Properties predicted by machine learning for materials that may not exist

ML-DFT-r2SCAN gives InSnAsPd5 (space group R-3) a D(E_F) of 0.293 per eV per atom.

ML-DFT-r2SCAN gives Ca2Co10Ni4Pt7Rh2 (space group P-1) an estimated band gap including spin-orbit coupling of 0.00 eV.